Machine-learning estimates for real and hypothetical materials (not calculations).

When a Cl_O center in RaSc₂Ge₃O₁₀ [P2₁/m, No. 11] is calculated with ML-HSE06 hybrid DFT (remark: further charges may be stable), the trap level Et − Ev (-/0) is 4.05 eV. We ran ML-r2SCAN+U on gadolinium titanium bismuth oxide (Gd₃Ti₄BiO₁₂) [Pnma, No. 62] (remark: without LO-TO splitting) and found that its highest phonon wavenumber at q = 0 (without LO–TO splitting) is 708 cm⁻¹.